Ba6Al2O9 [I-42m], O_i diffusion, ion charge: 2, path: the easiest | ML-HSE06 on a learned potential's paths | migration barrier 0.88 eV
NaHoSe2 [R-3m], sodium vacancy diffusion, ion charge: 2, path: the easiest | ML-r²SCAN+rVV10 on a learned potential's paths | migration barrier 1.01 eV